# A fitted model's guesses for materials that may not exist (not calculations)

At the ML-r2SCAN level, ZnCuCoV (P4mm) shows an unscreened Drude plasma energy of 4.02 eV. According to ML-r2SCAN, Al₂Ca₃Ge₃O₁₂ garnet has a polaron-renormalized electron effective mass of 0.56 mₑ. At the ML-HSE06 level, Ga₂ZnSiN₄ (Pna2₁) shows an estimated minimum direct band gap of 4.11 eV. At the ML-r2SCAN level, Tl3NpF7 (Cm) shows a phonon cut-off frequency ν_max of 494 cm-1. According to ML-r2SCAN, Al₂AgMg (Cmcm) has an absorption cross section per particle volume (C_abs/V) for a small sphere immersed in water, 700 to 1350 nm of 4.05 μm²/μm³. According to ML-r2SCAN+rVV10, Au(001) deposited on YSi(010) (remark: this method failed a lab check) has an interfacial work of adhesion (bounded above by 2γ of the metal) of 2.65 J m⁻². According to ML-r2SCAN, FeHf₂ScN₄ (P2/m) has a maximum ρλ over the transport axes of 44.4 ×10⁻¹⁶ Ω m². At the ML-r2SCAN+rVV10 level, a-YZrBOxNy (Y:Zr:B = 76:14:10, O:N = 63:37) (remark: a learned potential made the glass) shows a mean coordination of the cations of 5.50. According to ML-r2SCAN, PtCoOsTa (Pmmm) has an elastic stiffness constant C11 of 412 GPa. At the ML-r2SCAN+rVV10 level, La₂Si₂O₇ (C2/m) shows an energy separation ΔE to the next valence band of 0.111 eV. At the ML-r2SCAN+rVV10 level, a film of trigonal Ge₂Sb₂Te₅(0001) on monoclinic Ga₂O₃(100), lattice match 2 shows an interfacial dipole of -0.26 eV. At the ML-r2SCAN+U+rVV10 shifted to the HSE06 gap level, NiIBr (P63mc) shows a birefringence in the long-wavelength limit of 0.099.